According to ML-r2SCAN meta-GGA, the (10-13) surface of WNi3 [P63/mmc] has a work function of 4.93 eV.
According to an ML model of a dielectric-dependent hybrid + spin-orbit coupling, the SrHf$_x$Ti$_{1-x}$O$_3$ (x = 0.25)/PbTiO$_3$ heterojunction on LSAT(001) (remark: this method failed a lab check) has an electron barrier from the first layer into the second of -0.14 eV.
According to ML-r2SCAN with HSE06 band edges, Br on S's site in Cu2ZnSiS4 [Pmn21] (in the growth that favours it most) (remark: further charges may be stable) has a formation energy with Fermi level in mid gap of 1.73 eV.
According to ML-HSE06 hybrid DFT, laurionite (Pb(OH)Cl) has an electronic permittivity of 4.14.
According to ML-r2SCAN+rVV10, non-crystalline TaAlNbO$_x$ (Ta:Al:Nb = 54:28:18) (remark: a learned potential made the glass) has a density of 6.01 g/cm³.
At the ML-r2SCAN meta-GGA level, NbSi3 on amorphous ZrO2 with 7 O/nm² between them (remark: a learned potential made the glass) shows a unrelaxed work of separation of 2.84 J/m².
At the ML-r2SCAN meta-GGA level, tetragonal ZnSi$_2$AgSn$_2$Au [I4mm, tetragonal] shows a plasma frequency of 5.93 eV.
According to ML-r2SCAN meta-GGA, Ta3W2Mo3 [Pmmm] has a plasma frequency of 7.07 eV.
According to ML-r2SCAN meta-GGA, orthorhombic Ba$_2$NiSi [Imm2, orthorhombic] has a bulk modulus of 19.6 GPa.
At the ML model of a learned potential level, amorphous As52Si10Se38 shows a density of 3.99 g/cm³.
According to ML-r2SCAN+rVV10, non-crystalline AlBCaSiO$_x$ (Al:B:Ca:Si = 37:30:24:9) (remark: a learned potential made the glass) has a formation energy of -3.06 eV/atom.
At the ML-r2SCAN meta-GGA level, a neutral Al vacancy in Sr6BiAl(BO3)6 [R-3] (Al-rich) shows a defect formation energy of 11.73 eV.